The numbers that follow are not calculations or measurements: all are machine-learned estimates of what the specified method would give. Some random noise has been added.

Note that the ML-r2SCAN relaxed separation energy per unit area for V-ended V3Si(001) (A15 structure) coated with W(110), with Cl at an areal density of 8.0 nm^-2 at the boundary (remark: not checked against measurements) is 0.3 J/m².
For the Ni(001)/spinel-type MgGa2O4(001) junction incorporating 4.3e14 atoms/cm² of N (remark: this method failed a lab check: a work of adhesion's change between two substrates), the work of separation (relaxed, with the impurity staying on whichever surface gives the lower energy) expected from ML-r2SCAN+rVV10 is 0.9 J/m2.
The relaxed work of separation obtained with ML-r2SCAN+rVV10 for Sb(0001) bonded to LaPO4(010) (monazite structure) with F impurities at 4.6e14 cm⁻² in between (remark: this method failed a lab check: a work of adhesion's change between two substrates) is about 0.5 J/m2.
Density functional theory with ML-r2SCAN+rVV10 puts the interfacial work of separation (both surfaces relaxed, impurity retained by the one that binds it more strongly) for the Co(0001)/rhombohedral oxyfluoride-type YOF(0001) interface after the addition of N impurities at 8.1e14 cm⁻² (remark: this method failed a lab check: a work of adhesion's change between two substrates) at 0.5 J/m2.
Property: work of separation; system: the interface between In(101) and YAlO3(100) (orthorhombic perovskite structure) containing 1.1e15 O atoms per square centimetre (remark: not checked against measurements); ML-r2SCAN value: about 1.49 J/m².
Applied to a layer of Sb(0001) on a substrate of TaN-ended Ta2N(-12-11) (ε-Fe2N structure) with a sheet density of 1.1e15 O atoms per cm² sandwiched between them (remark: not checked against measurements), ML-r2SCAN gives the work of separation (relaxed separated slabs minus the joined interface, per unit area, with the impurity on its preferred side) as 0.3 J/m2.
The ML-r2SCAN functional places the relaxed work of adhesion for the Ce(001)/anti-CdI2-type Ta2C(01-12) boundary decorated with S at 0.90 monolayer coverage (remark: not checked against measurements) at 2.25 J/m².
With exchange and correlation described by ML-r2SCAN, the relaxed separation energy per unit area for the In(101)-on-B-ended aluminium diboride-type VB2(0001) interface carrying O at an areal density of 10.1 nm^-2 (remark: not checked against measurements) is 0.8 J/m².
For reference, the ML-r2SCAN film-substrate work of separation (including relaxation, with the impurity remaining on the surface where it is more stable) for an interface holding a sheet density of 7.9e14 N atoms per cm² between Ru(0001) and HfO2(001) (tetragonal zirconia structure) (remark: not checked against measurements) is 0.76 J/m².
With ML-r2SCAN, the work of separation (relaxed separated slabs minus the joined interface, per unit area, with the impurity on its preferred side) for a layer of Cu(001) on a substrate of pseudobrookite-type Ta3N5(110) with 9.8e14 atoms/cm² of S sandwiched between them (remark: not checked against measurements) is 0.40 J/m².
As for Ag(111) bonded to ZrO2(-111) (baddeleyite structure) with O at a coverage of 1/4 ML in between (remark: not checked against measurements), the work of separation (relaxed separated slabs minus the joined interface, per unit area, with the impurity on its preferred side) with ML-r2SCAN comes out at 0.98 J/m2.
In the case of a layer of W(110) on a substrate of HfC(001) (rock salt structure) with H at a dose of 2.3e14 cm^-2 sandwiched between them (remark: not checked against measurements), the impurity-modified work of separation from ML-r2SCAN is about 2.8 J/m2.
In ML-r2SCAN, the separation energy per unit area (after relaxation, impurity kept on the side that minimizes the energy) associated with Mg(0001) in contact with Ti-ended Ti2GaC(0001) (211 MAX structure) across an interface containing Mn at 1.00 monolayer coverage (remark: not checked against measurements) is 2.95 J/m².
With exchange and correlation described by ML-r2SCAN, the relaxed adhesion energy (work per area to split the interface, minimized over which surface keeps the impurity) for Pt(001) bonded to rock salt-type LiCl(001) with C impurities at 1.2e15 cm⁻² in between (remark: not checked against measurements) is 0.02 J/m2.
The ML-r2SCAN number for the interfacial work of separation of an overlayer of Sn(100) on Ga2O3(100) (β-gallia structure) with an amount of Cl equivalent to 1.08 ML at the buried interface (remark: not checked against measurements) is 0.23 J/m2.
For reference, the ML-r2SCAN+rVV10 relaxed interfacial work of separation for A-type sesquioxide-type La2O3(0001) covered first with Ti at an areal density of 6.7 nm^-2 and then with Bi(0001) (remark: this method failed a lab check: a work of adhesion's change between two substrates) is 1.1 J/m2.
Result for Sn(100) on lithium niobate-type LiNbO3(11-20) with 6.5 atoms/nm² of H trapped beneath the film (remark: this method failed a lab check: a work of adhesion's change between two substrates), ML-r2SCAN+rVV10 level, relaxed separation work: 0.3 J/m².
